Machine-learning estimates for materials that may not exist (not first-principles results)

glassy B$_{68}$N$_{32}$ (at.%, density 3.061 g/cm³) was studied in ML-r2SCAN+rVV10 (remark: a learned potential made the glass), where its formation energy E$_{f}$ equals -0.40 eV atom⁻¹.

KIO4 (space group I-42d) was studied in ML-DFT-HSE06, where its electronic dielectric constant equals 2.43.

The (151) surface of Y3ZnS2 (space group Cmcm) was studied in ML-r2SCAN+rVV10, where its vacuum work function equals 2.92 eV.

an orthorhombic Ag$_{4}$In$_{4}$Pr$_{3}$(100) slab (space group Immm) was studied in ML-DFT-r2SCAN, where its vacuum work function equals 3.82 eV.

an orthorhombic BaBeH$_{4}$(001) slab (space group Pnma) was studied in ML-DFT-r2SCAN, where its ionization potential (IP) equals 5.68 eV.

Within ML-DFT-r2SCAN, monoclinic N$_{17}$Ta$_{7}$V$_{3}$Zr$_{3}$ (space group C2) is found to have a bulk modulus of 248 GPa.

monoclinic CuNb$_{6}$Ni$_{3}$PS$_{21}$ (space group P2$_{1}$/m) was studied in ML-DFT-r2SCAN, where its modulus of rigidity equals 23.2 GPa.

triclinic CsN$_{4}$SbZnZr (space group P-1) was studied in ML-DFT-r2SCAN, where its directionally averaged lattice thermal conductivity κ$_{l}$ at room temperature for a monoisotopic composition (Peierls–Boltzmann equation, r2SCAN) equals 3.5 W/(m K).

Within ML-r2SCAN with HSE06 band edges, ZrZn on Cd2SeTe(001) (remark: this method failed a lab check) is found to have an electron barrier height of -0.01 eV.

cubic SrF$_{2}$(111)/tetragonal Hf$_{2}$Si(001) was studied in ML-r2SCAN+rVV10 (remark: this method failed a lab check), where its work per unit area to separate the interface into two free surfaces equals 1.22 J/m2.

Within ML-DFT-r2SCAN, tetragonal AlCoGa (space group I4/mmm) is found to have a plasma frequency ω$_{p}$ of 4.70 eV.

Within ML-DFT-r2SCAN, orthorhombic In$_{2}$PtSr (space group Cmcm) is found to have a modulus of rigidity of 29.4 GPa.

Within ML-r2SCAN with HSE06's shift, glassy Zr$_{0.86}$Mg$_{0.14}$O$_{1.24}$N$_{0.413}$ (remark: a learned potential made the glass; this method failed a lab check) is found to have a predicted Tauc bandgap E$_{g}$ of 3.53 eV.

melt-quenched amorphous Co$_{76}$Ni$_{6}$B$_{18}$ (at.%) was studied in ML-DFT-r2SCAN (remark: a learned potential made the glass; the modulus is about 15% above a fully relaxed glass's), where its E equals 170 GPa.

Within ML-DFT-HSE06, orthorhombic BiO$_{6}$RbTi$_{2}$ (space group Pma2) is found to have a predicted E$_{gap}$ of 4.15 eV.

Within ML-HSE06+SOC, the In$_{0.4375}$Ga$_{0.5625}$As$_{0.75}$Sb$_{0.25}$/In$_{0.5}$Al$_{0.5}$As$_{0.625}$Sb$_{0.375}$ heterojunction on InP(001) (remark: this method failed a lab check) is found to have a band offset CBM(In$_{0.5}$Al$_{0.5}$As$_{0.625}$Sb$_{0.375}$) − CBM(In$_{0.4375}$Ga$_{0.5625}$As$_{0.75}$Sb$_{0.25}$) of 0.57 eV.